Estimates from a network trained on simulations for real and hypothetical materials.

With ML-r2SCAN+rVV10 with HSE06 band edges, we obtain for a Ge monovacancy in orthorhombic Ge4Te9 (space group Pca21) (at the defect's most favorable μ limit) (remark: further charges may be stable) a formation energy with Fermi level in mid gap of 0.94 eV.
Calculations on H in an interstitial position in beta-aluminum fluoride (at the defect's most favorable μ limit) with ML-r2SCAN with HSE06 band edges (remark: further charges may be stable) yield a formation energy with Fermi level in mid gap of 1.88 eV.
Calculations on F on the Te site in tetragonal ordered Cd0.75Zn0.25Te (space group I-42m) (at the defect's most favorable μ limit) with ML-r2SCAN+rVV10 with HSE06 band edges (remark: further charges may be stable) yield a formation energy with Fermi level in mid gap of 1.51 eV.
Calculations on Co on the In site in cubic indium antimonide (space group F-43m) (at the defect's most favorable μ limit) with ML-r2SCAN+rVV10 with HSE06 band edges (remark: further charges may be stable) yield a formation energy with Fermi level in mid gap of 1.48 eV.
Calculations on interstitial Na in Mg2BiI (space group I-42d) with an ML model of the study of a defect (r2SCAN+rVV10, against HSE06's band edges) (remark: further charges may be stable) yield a defect's formation energy in mid-gap, under the growth that favours it of 0.15 eV.
With ML-r2SCAN with HSE06 band edges, we obtain for Te on the As site in rhombohedral zinc arsenate (space group R-3m) (at the defect's most favorable μ limit) (remark: further charges may be stable) a formation energy with Fermi level in mid gap of 0.83 eV.
With an ML model of the study of a defect (r2SCAN, against HSE06's band edges), we obtain for Ga on Si's site in MgCdSi2P4 (space group I-4) (remark: further charges may be stable) a defect's formation energy in mid-gap, under the growth that favours it of 0.60 eV.
Calculations on Nb on Zr's site in Ni3ZrTi2O9 (space group Cm) (in the growth that favours it most) with ML-r2SCAN with HSE06 band edges (remark: further charges may be stable) yield a formation energy with Fermi level in mid gap of 0.05 eV.
Calculations on Co on the Si site in orthorhombic beryllium silicon nitride (space group Pna21) with an ML model of the study of a defect (r2SCAN, against HSE06's band edges) (remark: further charges may be stable) yield a defect's formation energy in mid-gap, under the growth that favours it of 2.95 eV.
Calculations on a Hf interstitial in tetragonal ordered Hf0.75Ti0.25O2 (space group I-42m) (at the defect's most favorable μ limit) with ML-r2SCAN with HSE06 band edges (remark: further charges may be stable) yield a formation energy with Fermi level in mid gap of 0.19 eV.
Calculations on antisite Ge on the N sublattice in triclinic Ca4GeN4 (space group P-1) (at the defect's most favorable μ limit) with ML-r2SCAN with HSE06 band edges (remark: further charges may be stable) yield a formation energy with Fermi level in mid gap of 2.98 eV.
Calculations on K on the Ra site in monoclinic Ra3Si4P6 (space group P21/m) with an ML model of the study of a defect (r2SCAN+rVV10, against HSE06's band edges) (remark: further charges may be stable) yield a defect's formation energy in mid-gap, under the growth that favours it of 0.13 eV.